Learned estimates of DFT results (not calculations).

Calculations on the IrSn–BP(110) interface with ML-r²SCAN yield an interface energy of 1.38 J/m².
With ML-r²SCAN, we obtain for the amorphous ZrO2–crystalline RuV interface, with 2 interfacial O atoms per nm² (remark: a learned potential made the glass) an unrelaxed W_sep of 3.32 J/m².
Calculations on an InxGa1−xP (x = 0.0625)/AlAs1−xPx (x = 0.6875) heterostructure on In0.1875Al0.8125P(001) with ML-HSE06 + spin-orbit coupling (remark: this method failed a lab check) yield a valence band lineup (first layer measured from the second layer) of 0.46 eV.
With ML-r2SCAN+U, we obtain for FrP(SO4)2 in P-3, #147 a conduction-band effective mass of 0.72 m_0.